Approximate values from a learned model for possibly hypothetical materials

With ML-r2SCAN, we obtain for the Pd5B2/β-Ga2O3 (-201) contact a γ_int of 1.17 J/m2.